Calculated results with some random noise added

Compound, Symmetry, System, Functional, E(+3/0) - E_VBM [eV]
monoclinic HfO2, P21/c, F on O's site next to N on O's site, approximate HSE06, 1.57